Machine-learning estimates, not calculations

4H-carborundum, vacancy-assisted diffusion of substitutional Sc on Si sites, q = +3 | ML-estimated HSE | migration barrier: 4.42 eV